Estimates, from a fitted model

For each compound: ML-estimated lattice constant a [Å]; ML-estimated total thermal conductivity [W/(m K)]; ML-estimated Debye temperature [K]
Na7Si13 (R-3m, No. 166): 5.265 5.2 404
Ba5Sb2Cl2O9 (P63/mmc, No. 194): 6.91 1.71 262
PrRh2B2 (I4/mmm, No. 139): 3.938 21.6 334
Yb7InCo4Si12 (P4/m, No. 83): 10.61 4.06 351
Cu2PbO4 (I41/a, No. 88): 6.81 2.75 321
Sr2Au3.05Al5.95 (R-3c, No. 167): 7.50 27.8 284
PrO8Si1.3Pd3.7 (P4/mmm, No. 123): 7.75 3.14 367
BaGa2Ge2 (I4/mmm, No. 139): 4.433 21.1 263
MnCu3BrO6F (P63/mmc, No. 194): 7.72 2.08 305
Sr3CrN3H (P63/m, No. 176): 8.08 2.22 335
P42nm NiMnSO6: 6.005 4.10 496
Gd1.96Y0.04CuO4 (I4/mmm, No. 139): 3.870 8.4 392
P-43m CsBe4Ga4Bi12S28: 8.85 0.73 219
BaCd2C2O6F2 (R-3m, No. 166): 5.349 1.33 317
Mg2IN (R-3m, No. 166): 3.520 3.38 354
Ba0.6Pb0.4S (Fm-3m, No. 225): 6.87 0.79 200
TaCr(BIr)2 (P-62m, No. 189): 6.99 9.7 375
Yb2N2GeO2 (P-3m1, No. 164): 5.104 6.2 394
NaCaCoF6 (P-31c, No. 163): 5.649 2.50 373
Sc3GaB (Pm-3m, No. 221): 4.436 13.0 441
La3Ga (Pm-3m, No. 221): 4.870 9.0 162
SmIO (R-3m, No. 166): 3.978 2.83 201
HoInNi (F-43m, No. 216): 7.33 14.3 247
Li2TiAu (F-43m, No. 216): 6.73 26.2 255
R-3m NaNdO2: 3.745 3.91 400
Ca5SSn3 (P63/mcm, No. 193): 8.82 1.23 260
Fd-3m MgGa2Te4: 8.75 1.75 190
YbFe2Zn16.62Cd3.38 (Fd-3m, No. 227): 12.14 19.8 282
Ag6W2ClF3O7 (P3m1, No. 156): 6.90 0.60 154
CaCu2P2 (I4/mmm, No. 139): 3.922 19.9 355
MgBi2O4 (Fd-3m, No. 227): 9.14 2.18 277
LiCr0.6Mn1.4O4 (Fd-3m, No. 227): 8.56 3.34 526